{"formula": "crystalline Os3Au in contact with a-ZrO2, with 4.5 interfacial O atoms per nm²", "xc": "ML-DFT (r2SCAN)", "remark": "a learned potential made the glass; this method failed a lab check", "metal gate effective work function [eV]": 5.31}